Estimates from a network trained on simulations (not first-principles results):

We ran ML-r2SCAN+rVV10 on amorphous S63Si14Zn12La11 oxide (remark: a learned potential made the glass) and found that its density ρ is 3.26 g cm⁻³.
When glassy SiYOxNy (Si:Y = 79:21, O:N = 82:18) is calculated with ML-r2SCAN+rVV10 (remark: a learned potential made the glass), the density ρ is 3.11 g cm⁻³.
When glassy Ta0.58Zn0.21Al0.21O1.975 is calculated with ML-r2SCAN+rVV10 (remark: a learned potential made the glass), the density ρ is 6.75 g cm⁻³.
When amorphous Ta60Ti29Si11 oxide is calculated with ML-r2SCAN+rVV10 (remark: a learned potential made the glass), the density ρ is 6.12 g cm⁻³.